These calculated values have been blurred a little, so none is exact

When substitutional fluorine on the oxygen sublattice beside a fluorine atom occupying an oxygen site in zircon-type HfSiO4 is calculated with approximate HSE06 (remark: F_O–F_O(0) has rearranged away from the named sites; the host may rearrange around F_O–F_O(0); the host may rearrange around F_O(-1)), the complex binding energy for total charge 0 is 1.47 eV.
We ran approximate HSE06 on a B atom occupying a Ga site next to interstitial H in zinc-blende GaAs and found that its binding energy associated with B_Ga(0) + H_i(-1) → B_Ga–H_i(-1) is 0.76 eV.